Nb3Ga2 on Cd2SeTe(001)
functional: ML-r2SCAN with HSE06 band edges
remark: this method failed a lab check
electron barrier: 0.1 eV

Si(111)–YAg interface, with segregated Sn
functional: ML-r2SCAN with HSE06 band edges
remark: this method failed a lab check
electron barrier: 0.3 eV

CdTe(001)–Ti3Ga interface
functional: ML-r2SCAN with HSE06 band edges
remark: this method failed a lab check
electron barrier: 0.4 eV

WC on ZnS(110)
functional: ML-r2SCAN with HSE06 band edges
remark: this method failed a lab check
electron barrier: 1.3 eV